Formula & Symmetry & Case & Functional & Remark & Result \\
\hline
a-AlO$_{0.33}$N$_{0.78}$–GaN interface & - & - & ML-r2SCAN with hybrid band edges & a learned potential made the glass; this method failed a lab check & electron injection barrier 1.4 eV \\
Al1 B14 Li1(0 1 0) surface & Imma, No. 74 & from the bulk band edges & ML-hybrid DFT (HSE06) & - & ionization potential 5.2 eV \\
Zr4V3NiH2C3 & P3m1 & - & ML-DFT (r2SCAN) & - & average linear thermal expansion coefficient at room temperature 7 ×10⁻⁶ K⁻¹ \\
NiAl(110)–BeAl$_2$O$_4$(100) (olivine type) interface & - & - & ML-r2SCAN+rVV10 with HSE06 band edges & - & electron Schottky barrier 4.8 eV \\
Rh4 Sc5 Si6 & Immm, No. 71 & - & ML-DFT (r2SCAN) & without LO-TO splitting & highest phonon wavenumber at q = 0 (without LO–TO splitting) 426 cm⁻¹ \\
Al1 Rh1 Ti2 & I4/mmm, No. 139 & - & ML-DFT (r2SCAN) & - & predicted bandgap 0.0 eV \\
Co(10$\bar{1}$0)/1L-h-BN junction & - & - & ML-r2SCAN+rVV10 & - & rigid work of separation 0.5 J/m2 \\
Pt5 Ta3(10$\bar{1}$1) surface & P$\bar{3}$m1, No. 164 & - & ML-DFT (r2SCAN) & - & surface energy per unit area 2.2 J/m2 \\
Fe2 O10 Te3 & P2$_1$, No. 4 & - & ML-HSE06, on the structure from r2SCANh & - & HSE06 electronic dielectric constant 4.5 \\
Mn7 O56 Si1 V16 & R$\bar{3}$, No. 148 & - & ML-DFT (r2SCAN) & - & formation enthalpy -2.4 eV atom⁻¹ \\
SiO$_2$/HfO$_2$ (amorphous, oxide dipole layer with Dy/Nd = 75/25) & - & - & ML-DFT (r2SCAN) & a learned potential made the glass; this method failed a lab check; the HfO2 is largely crystalline & gate threshold voltage shift -0.44 V \\
Al(N3)3 & R-3 & - & ML-DFT (r2SCAN) & - & predicted bandgap 4.0 eV \\
Bi4 Hg1 Se7 & C2/m, No. 12 & - & ML-hybrid DFT (HSE06) & - & ion-clamped dielectric constant 14 \\
La4Fe2Co2Sn2CN & P4mm & - & ML-DFT (r2SCAN) & - & bulk elastic modulus 81 GPa \\
CaTiO$_3$(001) (Pnma) covered by GaAs(110) (F$\bar{4}$3m) & - & - & ML-r2SCAN+rVV10 with HSE06 band edges & - & E$_v$(film) - E$_v$(substrate) 3.7 eV \\
amorphous Y$_{0.48}$Si$_{0.43}$B$_{0.09}$O$_{0.653}$N$_{0.708}$ & - & - & ML-r2SCAN+rVV10 & a learned potential made the glass & modulus of elasticity in tension 123 GPa \\
MnAs contact on AlGaN$_2$(000$\bar{1}$) & - & - & ML-r2SCAN with HSE06 band edges & this method failed a lab check & electron Schottky barrier 2.0 eV \\
junction between Cd$_x$Mg$_{1-x}$S (x = 0.0625) and Hg$_x$Mg$_{1-x}$S (x = 0.125), coherently strained to (001)-oriented GaAs & - & - & ML-HSE06 with spin–orbit coupling & this method failed a lab check & E$_v$(first layer) - E$_v$(second layer) -0.3 eV \\
Hg2CGa2 & P-3m1 & (0001) surface & ML-r2SCAN+D4 & - & surface energy per unit area 0.4 J/m2 \\
Mo$_5$Si$_3$ contact on AlN(0001) & - & - & ML-r2SCAN with HSE06 band edges & this method failed a lab check & electron Schottky barrier 2.4 eV \\
Sn2GeSe3 & P3m1 & - & ML-r2SCAN+rVV10 & - & bulk elastic modulus 43 GPa \\
As2 C2 Hf1 Nb3(01$\bar{1}$3) surface & P3m1, No. 156 & - & ML-RPBE & - & E$_{ad}$ of C using RPBE 2.2 eV \\
double perovskite La$_2$MgTiO$_6$ & - & La monovacancy & ML-hybrid DFT (HSE06) & further charges may be stable & (0/−) defect level above the top of the valence band 1.1 eV \\
junction between GaAs and GaAs$_{1-x}$Sb$_x$ (x = 0.375), coherently strained to (001)-oriented In$_{0.125}$Al$_{0.875}$As & - & - & ML-HSE06 with spin–orbit coupling & this method failed a lab check & E$_v$(first layer) - E$_v$(second layer) -0.4 eV \\